Na2NpHfO6 in Fm-3m; ML-r2SCAN+U; predicted minimum direct band gap 2.38 eV
potassium metagermanate in Cmcm; ML-DFT-r2SCAN; ε0 − ε∞ 5.7
ordered SrTe0.25S0.75 in R3m; ML-DFT-HSE06; total magnetic moment per atom 0.000 μB/atom
Sn3Ir2Cl6O4 in C2/m; ML-r2SCAN+rVV10; theoretical minimum κL 0.477 W m⁻¹ K⁻¹
Sr3Ta2MoO9 in I4/mmm; ML-r2SCAN+U; C33 331 GPa
MgHfO2 in P63/mmc, Hf on O's site, in the growth that favours it most; ML-r2SCAN with HSE06 band edges (remark: further charges may be stable); charge-state 0 formation energy (EF at the VB maximum) 6.07 eV
Mn4Cr3Co4SnO16 in P4mm, T/K = 300; ML-r2SCAN+U; lattice thermal diffusivity αL 4.9 mm²/s
Ca2Ru2Ga3 in C2/m; ML-DFT-r2SCAN; ΘD 311 K
Ba2LuMnPtF14 in P1; ML-r2SCAN+U; predicted minimum direct band gap 1.50 eV
CTaO4 in Imma; ML-DFT-r2SCAN; total magnetic moment per atom 0.000 μB/atom
Fe3Cu2Al in Imma; ML-DFT-r2SCAN; crystal binding energy relative to isolated atoms 4.30 eV atom⁻¹
Ti5WPt6 in Immm; ML-DFT-r2SCAN; D(EF) with spin-orbit interaction 0.624 per eV per atom
Sr4AuCu2 in C2/m; ML-DFT-r2SCAN; μ_0M_s 0.017 T
Y3Ag3SnSe8 in P-6m2; ML-DFT-r2SCAN; density 5.75 g/cc
Y2Pt9Pd in P4/mmm; ML-DFT-r2SCAN; optical absorption per unit volume of a small spherical particle in water between 400 and 700 nm 13.1 μm²/μm³
Ba2H3I in P-3m1, T/K = 300; ML-DFT-r2SCAN; lattice thermal conductivity κL 2.20 W m⁻¹ K⁻¹
Ni2PtGe4 in R-3m; ML-DFT-r2SCAN; absorptive part of the interband relative permittivity at 1.25 eV 22.5
TiCu9Ir2S2 in Cm; ML-DFT-r2SCAN; DOS at EF 0.371 per eV per atom
Ca2Ag2AsP in C2; ML-DFT-r2SCAN; C44 32.5 GPa
Ti14Ga3Fe in Cm; ML-DFT-r2SCAN; plasma frequency along the direction where it is lowest 1.12 eV
interface of Ge0.53125Si0.46875 with Ga0.6875In0.3125As, pseudomorphic on GaAs(001); ML-HSE06 + spin-orbit coupling; predicted band gap Eg of the first layer 0.87 eV
SrY2O4(001)/PbSe(100); ML-r2SCAN+rVV10; interface dipole -0.59 eV
ZrIn11Cr12O48 in Cmmm; ML-r2SCAN+U; μ_0M_s 0.157 T
ordered RaSe0.8S0.2 in Immm; ML-r2SCAN+rVV10; K/G 1.78
Tl2MnTeO6 in P-31c; ML-r2SCAN+U; valence-band density-of-states effective mass 0.99 mₑ
Ta2PtAuAl4 in Amm2; ML-DFT-r2SCAN; C12 135 GPa
LiAlCr2O8 in C2/m; ML-r2SCAN shifted to the HSE06 gap; Δn(589 nm) 0.087
Tm9Zr3S6O in Ibam; ML-DFT-r2SCAN; transverse acoustic velocity 2.62 km/s
Na3Er3Sn2GeO12 in P21/c; ML-DFT-r2SCAN; valence-band density-of-states effective mass 7.0 mₑ
Mg4Al9GaCo2Ir2 in Pm; ML-DFT-r2SCAN; C12 74 GPa
lead metastannate in P6_3mc; ML-DFT-HSE06; predicted min. direct gap (incl. SOC) 3.38 eV
orthorhombic SrCuO2; ML-DFT-r2SCAN; universal anisotropy index A^U 1.35